Values estimated by a neural network for real and hypothetical materials (not calculations).

ML-DFT (r2SCAN) gives a (101̄) slab of Sr₂YbAsO₆ [P2₁/c] an offset of occupied surface levels above the VB edge of 0.191 eV.
ML-r2SCAN with spin–orbit coupling predicts that Rb₄AuBrCl₂ [P3m1] has a CB spin splitting of 1.3 meV.
ML-DFT (r2SCAN) predicts that Ga₂Ru₅CuB₂ [P4/mbm] has a bandwidth of hyperbolic dispersion of 0.000 eV.
ML-DFT (r2SCAN) gives ZrIrSi [Pnma] an E_coh of 7.01 eV atom⁻¹.
ML-r2SCAN+rVV10 predicts that divanadium trisulfide (V₂S₃) [C2/m] has a mean imaginary part of the interband dielectric function from 800 to 2500 nm of 13.4.
ML-DFT (r2SCAN) predicts that Zr₂Cr₉Sn [P4/mmm] has an interband contribution to ε2 at 0.75 eV of 33.2.
ML-r2SCAN+rVV10 predicts that AlN(101̄0) [P6₃mc] deposited on VP(101̄0) [P6₃/mmc] has a shortest interatomic distance across the interface of 1.81 Å.
ML-r2SCAN shifted to the HSE06 gap predicts that ScTaNi₂Sn₂ [Pmn2₁] has a limiting efficiency of a 0.5-micrometre-thick solar cell based on the direct absorption spectrum of 8.9 %.
ML-DFT (r2SCAN) gives VCd₃W₄S₈ [P1] an E_coh of 4.64 eV atom⁻¹.
ML-DFT (r2SCAN) gives Zn2SnGeN4 [Pmn21] (at 300 K) a phonon thermal conductivity parallel to c of 50 W m-1 K-1.
ML-DFT (r2SCAN) gives Rh₂Cu₃Cd₃ [Immm] a vF,rms of 6.70 ×10⁵ m/s.
ML-hybrid DFT (HSE06) gives K₂P₂S₆ [Immm] a predicted smallest direct band-gap energy Eg,dir of 2.75 eV.
ML-r2SCAN+rVV10 predicts that Ca₂SrIn₂As₄ [P1̄] (at 300 K) has an off-diagonal contribution to lattice thermal conductivity in percent of 15.3.
ML-DFT (r2SCAN) predicts that Mn2Rh5 [P-1] has a total DOS at the Fermi energy of 1.02 per eV per atom.
ML-r2SCAN+U gives CaCo₃V₄O₁₂ [P1] a vibrational zero-point energy of 66.0 meV atom⁻¹.
ML-r2SCAN+rVV10 predicts that AcTeBr [Pnma] has an energy of formation including the spin-orbit interaction of -2.16 eV atom⁻¹.
ML-DFT (r2SCAN) gives Ca₃Ac₄O₉ [P6̄c2] an electronic polarizability αe of 31.1 Å³ per formula unit.
ML-DFT (r2SCAN) predicts that Sc₄RuGa₃ [P4/mmm] has a total DOS at the Fermi energy of 0.333 per eV per atom.
ML-DFT (r2SCAN) gives BiScSe [P2₁3] a vibrational zero-point energy of 24.2 meV atom⁻¹.
ML-r2SCAN+rVV10 predicts that CaZrGa₃Bi₄ [P6̄m2] has a mean imaginary part of the interband dielectric function from 800 to 2500 nm of 29.9.
ML-DFT (r2SCAN) predicts that IrRhZn2 [P4/mmm] has a real part of the relative permittivity at 633 nm of -1.7.
ML-r2SCAN+rVV10 gives InGaAl2Cl8 [P-3m1] a density of states effective mass for electrons of 2.01 m0.
ML-r2SCAN+rVV10 predicts that SiO₂(001) [P4₃2₁2] deposited on Ni₂Ge(001) [Pnma] has a shortest interatomic distance across the interface of 1.78 Å.
ML-DFT (r2SCAN) gives LiMg2Nb2Te2Au2 [Cmm2] a solar absorptance of an opaque sample of 54.5 %.